Estimated by a model fitted to DFT

Fm-3m Ni(100) on Fm-3m Pb(100) / ML-estimated r2SCAN+rVV10 / interfacial work of separation 2.7 J/m^2
I4/mmm TiAl3(112) on P6_3/mmc AuSn(0001) / ML-estimated r2SCAN+rVV10 / interfacial work of separation 2.6 J/m^2